Estimates, from a fitted model

Columns: ML-estimated thermal conductivity κ [W/(m K)]; ML-estimated incompressibility [GPa]
PdBiSCl2, 0.93 41
iron(III) oxide bromide, 6.9 33
AgP2S2NO8, 1.46 33
ZnAs3, 2.68 53
Cs6ErTe4Cl (P63mc), 0.428 14
Ca1.004Mg0.982Zn0.011Mn0.003C1.92V0.08O6 (R-3, No. 148), 5.4 100
KTe2Ga (I-42d, No. 122), 1.42 20
Zr8S23, 5.4 45
K3La2Br9, 0.68 19
FeH5C2SeN2O3, 1.85 21
Ag3SbS4, 0.487 41
K2ZrWO6, 5.6 150
InSiAg3, 31.3 80
Rb6HgSe4 (P63mc, No. 186), 0.69 19
Cu3NbS3.82Se0.18, 3.54 44
BeGeP2, 56 90
Si3Bi2O9, 2.41 56
RbEr(MoO4)2, 2.38 46
HfMn4As12, 2.35 100
NaGa5O8, 5.6 120
Sr0.29Cd0.71F2, 1.82 80
Nd3Sn13Pt4, 14.3 90
Ga0.29Cu0.5Se3.71, 1.15 22
Ru5Co, 56 290
NbRuP2, 15.7 200
Er2Lu2In2C6S21, 1.31 26
YbMn2Bi2, 2.92 39
CdInGaSe4, 1.68 37
GeAsSe3, 1.56 24
Sn3Ge2As4, 15.5 53
CaBe2O2, 15.0 110
NdMg2Sb2, 3.78 46